Machine-learning estimates for known or invented materials (not calculations).

Task: estimate the ML-HSE06 result for a Mo substitutional on Sn (Mo_Sn) in SnZnNa2TeS3 (space group P1) (remark: further charges may be stable).
Answer: transition level ε(0/−) measured from the VBM 2.05 eV

Task: estimate the ML-r2SCAN with HSE06 band edges result for a Ga substitutional on Ge (Ga_Ge) in RuGe (space group P213) (remark: further charges may be stable).
Answer: transition level ε(0/−) measured from the VBM 0.00 eV